Estimated by a model fitted to DFT

P63/mmc C(0001) on P4/mmm Ca3BN3(110) by estimated r2SCAN+rVV10 (remark: this method failed a lab check: work of separation) → work of separation 0.4 J/m2
hexagonal Mg (0001)/rhombohedral Ge4As2Te7 (0001) by estimated r2SCAN+rVV10 (remark: this method failed a lab check: work of separation) → work of separation 0.6 J/m2
Nb (110)/ruthenium diboride-structured RuB2 (210) stack by estimated r2SCAN+rVV10 (remark: this method has passed no lab check, and failed one on pairs that react) → work of separation 4.5 J/m2
orthorhombic RuB2 (110)/chalcopyrite MgGeP2 (110) by estimated r2SCAN+rVV10 (remark: this method failed a lab check: work of separation) → work of separation 2.1 J/m2
Pm-3m HoTl(100) on Pnma NiSi(001) by estimated r2SCAN+rVV10 → work of separation 3.4 J/m2
rhombohedral RbNdSe2 (10-11)/cubic SrS (100) by estimated r2SCAN+rVV10 → work of separation 0.3 J/m2
Zr (0001)/rock salt-structured ZrC (110) stack by estimated r2SCAN+rVV10 (remark: this method has passed no lab check, and failed one on pairs that react) → work of separation 4.5 J/m2
hexagonal Hf (10-10)/cementite-type Cr3C (001) by estimated r2SCAN+rVV10 → work of separation 5.5 J/m2
cubic GeTe (100)/cubic LiCl (100) by estimated r2SCAN+rVV10 → work of separation 0.2 J/m2
orthorhombic Sr3Sn2O7 (100)/tetragonal BiOI (001) by estimated r2SCAN+rVV10 → work of separation 0.4 J/m2
rutile-type IrO2 (100)/hexagonal Nb2GaC (0001) by estimated r2SCAN+rVV10 → work of separation 5.5 J/m2
Fd-3m Si(100) on Pnma CaZrO3(001) by estimated r2SCAN+rVV10 → work of separation 1.5 J/m2